crystal	symmetry	system	functional	remark	result
AlGaN2(0001) contacted by palladium monogermanide	-	-	ML-r2SCAN with HSE06 band edges	this method failed a lab check	Schottky barrier Φn 1.96 eV
Ru	P6_3/mmc, hexagonal	dilute Ba impurity	ML-r²SCAN	-	solution energy relative to the elemental solute 6.11 eV
thorium monoselenide (100) on top of tricalcium tungstate (10-1)	-	-	ML-r2SCAN+rVV10	this method failed a lab check	work of separation per unit area 1.67 J/m²
GaAs1−xPx (x = 0.0625)/GaAs1−xPx (x = 0.3125) heterojunction, (001) orientation, at the in-plane lattice constant of GaAs	-	-	ML-HSE06 + spin-orbit coupling	this method failed a lab check	CBO (GaAs0.6875P0.3125 relative to GaAs0.9375P0.0625) 0.14 eV
ScY2CuS4	R3m, rhombohedral	-	ML-r²SCAN	-	bulk modulus B0 82 GPa
PtSn(10-10) contact to Ca4Bi2O(001), coincidence cell 2	-	-	ML-r2SCAN+rVV10 with HSE06 band edges	this method failed a lab check	Schottky barrier Φn 0.89 eV
CsTi9TaGa26O5	I4mm, tetragonal	(001) facet	ML-RPBE	-	OH adsorption energy (RPBE) -0.15 eV
amorphous Al57Ti43 oxide	-	-	ML-r²SCAN	a learned potential made the glass	static relative permittivity εr 16.0
Li2PdS2	Cmc21	-	ML-HSE06+D3	-	estimated band-gap energy 2.04 eV
langasite-type Sr3Ga3NbSi2O14	-	-	ML-HSE	-	estimated band-gap energy 5.43 eV
K2Pd3S4	Fmmm	S vacancy	ML-DD-RSH-CAM	further charges may be stable	(+1/0) defect level above the top of the valence band 0.47 eV
Ag2SrCeF8	I-4m2, tetragonal	-	ML-r²SCAN	-	hole effective mass mp* 11.1 m₀
Pd4Zn3P	I4/mmm, tetragonal	-	ML-r²SCAN	-	ΔEf -0.45 eV atom⁻¹
Bi2AsS2	C2/m, monoclinic	Cl_{i}, at the chemical potential limit most favorable to the defect	ML-r2SCAN+rVV10 with HSE06 band edges	further charges may be stable	formation energy with the Fermi level at midgap 1.67 eV
Y2W3O12	Pbcn, orthorhombic	neutral V_{O}, O-rich	ML-r²SCAN	-	energy of formation 5.65 eV
MgNi2WO6	R3, rhombohedral	-	ML-r²SCAN	without LO-TO splitting	highest Γ-point phonon frequency 822 1/cm
Pd3Mg	Fm-3m, cubic	(110) facet	ML-RPBE	-	COOH adsorption energy (RPBE) -0.74 eV
copper(110) on top of Ca2PI(0001)	-	-	ML-r2SCAN+rVV10	this method failed a lab check	work of separation per unit area 0.49 J/m²
Hf2Ti3NbGaGe9	P-62m	-	ML-r²SCAN	-	ΔEf -0.45 eV atom⁻¹
BeSiAsP	Cc, monoclinic	Se_{As}, at the chemical potential limit most favorable to the defect	ML-r2SCAN with HSE06 band edges	further charges may be stable	formation energy with the Fermi level at midgap 0.80 eV
KNbO3	C2, monoclinic	(11-1) facet	an ML model of the study of adsorption in HSE06+D4 (starting from r2SCAN's structures)	-	OH adsorption energy (HSE06+D4) 1.38 eV
RbZnBP2O8	P-1, triclinic	(1-10) facet, from the bulk band edges	ML-HSE	-	valence band maximum below the vacuum level 8.47 eV
Ba2Ca3Sb4	P2_1/c, monoclinic	-	ML-r2SCAN+rVV10	-	ΔEf -1.28 eV atom⁻¹
amorphous Ag62In23Zn15 oxide	-	-	ML-r2SCAN+rVV10	a learned potential made the glass	density (d) 7.11 g/cc
AuIn5S8	F-43m	-	ML-r2SCAN+rVV10	-	bulk modulus B0 79 GPa
LuHf2Si2	I4/mmm, tetragonal	(103) facet	ML-RPBE	-	Ead of H using RPBE -0.77 eV
amorphous As27Se28Te45	-	-	ML-r2SCAN with HSE06's shift	a learned potential made the glass; this method failed a lab check	estimated Tauc band gap 0.86 eV
Hf15Fe2PdRu12Au4	P4/nmm, tetragonal	-	ML-r²SCAN	-	estimated band-gap energy 0.00 eV
Zr2Be2Zn	Cmmm, orthorhombic	-	ML-r²SCAN	-	G-modulus 69 GPa
MgZr4CoSn6	P-43m	(100) surface	ML-r²SCAN	-	work function φ 4.07 eV
In0.0625Ga0.9375As0.875P0.125/In0.125Al0.875As on GaAs(001)	-	-	ML-HSE06 + spin-orbit coupling	this method failed a lab check	VBO (In0.0625Ga0.9375As0.875P0.125 relative to In0.125Al0.875As) 0.40 eV
NbWMo4	P63mc	-	ML-GGA-PBEsol	-	G-modulus 109 GPa